crystal & functional & remark & electron barrier [eV] \\
\hline
Pt3Si/4H-SiC(0001) & ML-r2SCAN with HSE06 band edges & this method failed a lab check & 1.88 \\
PdSn4/In2AsP(001) & ML-r2SCAN with HSE06 band edges & this method failed a lab check & -0.01 \\